At the ML-DFT-r2SCAN level, Ag2GeS3 [Cmc21] shows a mean linear thermal expansion at 300 K of 7 ppm/K. At the ML-r²SCAN, quasi-harmonic to first order level, tetragonal CaN2 [I4/mmm, #139] shows a mean linear thermal expansion at 300 K by r2SCAN of 19 10⁻⁶/K. According to ML-r²SCAN+rVV10, quasi-harmonic to first order, AgIn3Sb2Se2 [P-4m2] has a mean linear thermal expansion at 300 K by r2SCAN of 5 10⁻⁶/K. According to ML-r²SCAN, quasi-harmonic to first order, Ce3AlN [Pm-3m] has a mean linear thermal expansion at 300 K by r2SCAN of 9 10⁻⁶/K. According to ML-r²SCAN, quasi-harmonic to first order, hexagonal Dy5Ta3Nb2N10 [P-6m2, #187] has a mean linear thermal expansion at 300 K by r2SCAN of 6 10⁻⁶/K. At the ML-DFT-r2SCAN level, orthorhombic Ti5Mo6 [Cmmm, #65] shows a mean linear thermal expansion at 300 K of 7 ppm/K. According to ML-r²SCAN, quasi-harmonic to first order, orthorhombic Zr2MnRuPt3 [Immm, #71] has a mean linear thermal expansion at 300 K by r2SCAN of 9 10⁻⁶/K. According to ML-DFT-r2SCAN, orthorhombic Cs4TlInSb4 [Pnma, #62] has a mean linear thermal expansion at 300 K of 28 ppm/K. At the ML-r²SCAN+rVV10, quasi-harmonic to first order level, U5In3 [P63/mcm] shows a mean linear thermal expansion at 300 K by r2SCAN of 12 10⁻⁶/K. According to ML-r²SCAN, quasi-harmonic to first order, triclinic GdMnVSbAs2O12 [P-1, #2] has a mean linear thermal expansion at 300 K by r2SCAN of 6 10⁻⁶/K. According to ML-r²SCAN+rVV10, quasi-harmonic to first order, Ba3Ag18Sn4Ge2 [Amm2] has a mean linear thermal expansion at 300 K by r2SCAN of 19 10⁻⁶/K. At the ML-r²SCAN, quasi-harmonic to first order level, monoclinic BaMg3Co2Ru6O24 [P21, #4] shows a mean linear thermal expansion at 300 K by r2SCAN of 7 10⁻⁶/K. At the ML-r²SCAN, quasi-harmonic to first order level, tetragonal Nb9Ir4Ge [I4/mcm, #140] shows a mean linear thermal expansion at 300 K by r2SCAN of 7 10⁻⁶/K. At the ML-r²SCAN+rVV10, quasi-harmonic to first order level, orthorhombic SrCaMnS3 [Pnma, #62] shows a mean linear thermal expansion at 300 K by r2SCAN of 14 10⁻⁶/K. According to ML-r²SCAN+rVV10, quasi-harmonic to first order, monoclinic TlGeSe3 [P21/c, #14] has a mean linear thermal expansion at 300 K by r2SCAN of 22 10⁻⁶/K. According to ML-r²SCAN, quasi-harmonic to first order, orthorhombic Ta5Ti11C13 [Pma2, #28] has a mean linear thermal expansion at 300 K by r2SCAN of 5 10⁻⁶/K. At the ML-DFT-r2SCAN level, tetragonal Ni5CuSb2 [I4/mmm, #139] shows a mean linear thermal expansion at 300 K of 15 ppm/K. According to ML-r²SCAN, quasi-harmonic to first order, cubic MoTc2Al [Fm-3m, #225] has a mean linear thermal expansion at 300 K by r2SCAN of 6 10⁻⁶/K. According to ML-r²SCAN, quasi-harmonic to first order, tetragonal MgZnBe2Te4 [I-4, #82] has a mean linear thermal expansion at 300 K by r2SCAN of 8 10⁻⁶/K. At the ML-DFT-r2SCAN level, cubic Mg3Ta2Ag18 [Fd-3m, #227] shows a mean linear thermal expansion at 300 K of 18 ppm/K. According to ML-r²SCAN, quasi-harmonic to first order, cubic AsMnAlGe [F-43m, #216] has a mean linear thermal expansion at 300 K by r2SCAN of 15 10⁻⁶/K. According to ML-r²SCAN+rVV10, CsLi3Bi4S8 [Fdd2] has a mean linear thermal expansion at 300 K of 21 ppm/K. At the ML-DFT-r2SCAN level, monoclinic Ge2O3 [P21/c, #14] shows a mean linear thermal expansion at 300 K of 9 ppm/K. According to ML-DFT-r2SCAN, orthorhombic HfSc [Cmcm, #63] has a mean linear thermal expansion at 300 K of 8 ppm/K. At the ML-r²SCAN, quasi-harmonic to first order level, orthorhombic TiAlCuBO6 [Pnma, #62] shows a mean linear thermal expansion at 300 K by r2SCAN of 6 10⁻⁶/K. According to ML-r²SCAN, quasi-harmonic to first order, CsPt4HgAs [Cmmm] has a mean linear thermal expansion at 300 K by r2SCAN of 16 10⁻⁶/K. At the ML-r²SCAN+rVV10 level, In2GeTe [I-42d] shows a mean linear thermal expansion at 300 K of 7 ppm/K. At the ML-r²SCAN, quasi-harmonic to first order level, cubic BaSrAlNbO6 [F-43m, #216] shows a mean linear thermal expansion at 300 K by r2SCAN of 9 10⁻⁶/K. At the ML-r²SCAN, quasi-harmonic to first order level, tetragonal Zr4VN4 [I4/m, #87] shows a mean linear thermal expansion at 300 K by r2SCAN of 6 10⁻⁶/K. According to ML-r²SCAN, quasi-harmonic to first order, Ti4TaRu5 [P4/mmm] has a mean linear thermal expansion at 300 K by r2SCAN of 7 10⁻⁶/K. According to ML-r²SCAN+rVV10, trigonal WSeS [P31c, #159] has a mean linear thermal expansion at 300 K of 7 ppm/K. At the ML-r²SCAN, quasi-harmonic to first order level, monoclinic CoV2O6 [P21/c, #14] shows a mean linear thermal expansion at 300 K by r2SCAN of 10 10⁻⁶/K.